# ML estimates for real and hypothetical materials

When the Mg(0001)/1L-SnS junction is calculated with ML-r2SCAN+rVV10, the unrelaxed work of separation is 0.5 J/m².
When ErPt₃ deposited on AlN(0001) is calculated with ML-r²SCAN, the interface energy is 1.7 J/m².
When CaAg on GaP(110) is calculated with ML-r2SCAN with HSE06 band edges (remark: this method failed a lab check), the electron barrier is 1.1 eV.
We ran ML-r2SCAN+rVV10 on amorphous Hf oxynitride with 71% N (remark: a learned potential made the glass) and found that its density is 10.3 g/cm³.
When SnSF₈ (space group Pc) is calculated with ML-r2SCAN+rVV10, the predicted band gap is 4.6 eV.
We ran ML-r2SCAN+rVV10 with HSE06 band edges on a film of fcc Pd(110) on rhombohedral InSe(0001) (remark: this method failed a lab check) and found that its electron barrier is 0.2 eV.
When Ca₈MoIrO₁₀ (space group P1) is calculated with ML-HSE, the predicted band gap is 1.4 eV.
We ran ML-r²SCAN on the (1 2 1) surface plane of Ba₅SbCl₄ (space group I4/m) and found that its work function is 1.9 eV.
We ran ML-r2SCAN+rVV10 on C₁₆H₁₂K₂O₆ (space group P2₁/c) and found that its formation energy is -0.5 eV/atom.
When monolayer ZrS2 on HfSiS is calculated with ML-r2SCAN+rVV10, the unrelaxed work of separation is 0.3 J/m².
When Y₀.₉Tm₀.₁O₁.₅/GaN is calculated with ML-r2SCAN with hybrid band edges (remark: a learned potential made the glass; this method failed a lab check; 4f levels left out), the electron barrier is 1.3 eV.
When the amorphous SiO₂/HfO₂ interface modified by an oxide layer of 50 at.% In and 50 at.% V on a cation basis is calculated with ML-r²SCAN (remark: a learned potential made the glass; this method failed a lab check; the HfO2 is largely crystalline), the threshold shift is -0.14 V.
We ran ML-r2SCAN+rVV10 on Pm-3m LaAlO3(110) on I4/mmm Sr4As2O(001) (remark: this method failed a lab check) and found that its work of separation is 0.8 J/m².
When a film of hexagonal Pd₂Si(101̄0) on orthorhombic Cu₂GeS₃(110) is calculated with ML-r2SCAN+rVV10 with HSE06 band edges (remark: this method failed a lab check), the electron barrier is 0.7 eV.
We ran ML-r²SCAN on InSiO3 (space group C2/c) and found that its bulk modulus is 96 GPa.
We ran ML-r²SCAN on the (1 1 2) surface plane of FeCo₃ (space group Immm) and found that its work function is 4.9 eV.
When a neutral vacant Fe site in LaFe₂AsN (space group Cmcm) (Fe-rich) is calculated with ML-r²SCAN, the formation energy is 0.5 eV.
When LaRh₂ deposited on β-Ga₂O₃(100) is calculated with ML-r²SCAN, the interface energy is -1.9 J/m².
When Mg at the Sc position in Sc₂GeSe₄ (space group Fd3̄m) is calculated with an ML model of the study of a defect (r2SCAN+rVV10, against HSE06's band edges) (remark: further charges may be stable), the defect's formation energy in mid-gap, under the growth that favours it is -0.3 eV.
When gallium-germanium-selenium glass (7 at.% Ga, 7 at.% Ge and 86 at.% Se) is calculated with ML-r2SCAN+D3 (remark: a learned potential made the glass), the formation energy is -0.1 eV/atom.
When Hf₅Ge₃ deposited on AlN(0001̄) is calculated with ML-r2SCAN with HSE06 band edges (remark: this method failed a lab check), the electron barrier is 2.6 eV.
When Rb₂CrS₄ (space group Pmn2₁) is calculated with ML-r²SCAN, the formation energy is -1.1 eV/atom.
When Ti₃Ga (space group Pnma) is calculated with ML-r²SCAN, the formation energy is -0.3 eV/atom.
We ran ML-r2SCAN, quasi-harmonic to first order on Ti₂Si₂Ni₃Rh (space group P1̄) and found that its mean linear thermal expansion at 300 K by r2SCAN is 9 10⁻⁶/K.
When K₇Tl₂Cl₇F₂ (space group P1̄) is calculated with ML-r2SCAN+rVV10, the hole mass is 5 m_e.
We ran ML-r2SCAN+rVV10 on an orthorhombic GeS(100)/CsCl-type YbPd(111) stack (remark: this method failed a lab check) and found that its work of separation is 1.8 J/m².
We ran ML-r²SCAN on a neutral Se vacancy in W4As2Se11 (space group P31c) (Se-rich) and found that its formation energy is 2.3 eV.
We ran ML-r2SCAN+rVV10 on SrZr₆Cl₁₄ (space group Cmce) and found that its shear modulus is 17 GPa.
We ran ML-r²SCAN on SrIrGa (space group Imma) and found that its plasma frequency is 4.4 eV.
We ran ML-r²SCAN on NaCuZnIn₂Te₅ (space group P2₁2₁2₁) and found that its static dielectric constant is 13.
When the W(100)/1L-MoSe₂ junction is calculated with ML-r2SCAN+rVV10 with HSE06 band edges (remark: this method failed a lab check), the electron barrier is 0.8 eV.
We ran ML-r²SCAN on the (101̄2) surface plane of yttrium oxycyanamide (space group P3̄m1) (from the bulk band edges) and found that its ionization potential is 5.9 eV.